{"compound": "hexagonal Mg3TcH7", "space_group": "No. 194", "method": "ML-r2SCAN with spin–orbit coupling", "conduction spin splitting coefficient α [eV Å]": 0.0000}
{"compound": "monoclinic C11H14O3S2", "space_group": "No. 4", "method": "ML-r2SCAN with spin–orbit coupling", "conduction spin splitting coefficient α [eV Å]": 0.0280}
{"compound": "rhombohedral LaTlN2", "space_group": "No. 167", "method": "ML-r2SCAN with spin–orbit coupling", "conduction spin splitting coefficient α [eV Å]": 0.0000}
{"compound": "triclinic C18H12F3NS3", "space_group": "No. 2", "method": "ML-r2SCAN with spin–orbit coupling", "conduction spin splitting coefficient α [eV Å]": 0.0000}
{"compound": "triclinic Y5In2Ga3I20", "space_group": "No. 2", "method": "ML-r2SCAN with spin–orbit coupling", "conduction spin splitting coefficient α [eV Å]": 0.0000}
{"compound": "SrY3Cu2IrO8", "space_group": "P1", "method": "ML-r2SCAN with spin–orbit coupling", "conduction spin splitting coefficient α [eV Å]": 0.1250}
{"compound": "triclinic C13H14OTe", "space_group": "No. 2", "method": "ML-r2SCAN with spin–orbit coupling", "conduction spin splitting coefficient α [eV Å]": 0.0000}
{"compound": "orthorhombic BaZnSbF", "space_group": "No. 18", "method": "ML-r2SCAN with spin–orbit coupling", "conduction spin splitting coefficient α [eV Å]": 0.1920}
{"compound": "Sr2Cu2S3", "space_group": "C2/m", "method": "ML-r2SCAN with spin–orbit coupling", "conduction spin splitting coefficient α [eV Å]": 0.0000}
{"compound": "triclinic C9H10N4O3", "space_group": "No. 2", "method": "ML-r2SCAN with spin–orbit coupling", "conduction spin splitting coefficient α [eV Å]": 0.0000}
{"compound": "CsSO2F", "space_group": "Pnma", "method": "ML-r2SCAN with spin–orbit coupling", "conduction spin splitting coefficient α [eV Å]": 0.0000}
{"compound": "K8Pu4Sb3IrS16", "space_group": "P2/m", "method": "ML-r2SCAN with spin–orbit coupling", "conduction spin splitting coefficient α [eV Å]": 0.0000}